Estimates from a network trained on simulations for real and hypothetical materials (not simulated directly)

Task: estimate the ML-r2SCAN meta-GGA result for Fe on 4H-SiC(0001).
Answer: interfacial energy γ 4.31 J/m^2

Task: estimate the ML-r2SCAN meta-GGA result for VB on a ZnS(001) substrate.
Answer: interfacial energy γ 1.99 J/m^2

Task: estimate the ML-r2SCAN meta-GGA result for Mn5Ge3 on a CdTe(001) substrate.
Answer: interfacial energy γ 1.94 J/m^2

Q: What does ML-r2SCAN meta-GGA give for TaRh3 on an AlGaSb2(001) substrate?
A: The interfacial energy γ is 0.38 J/m^2.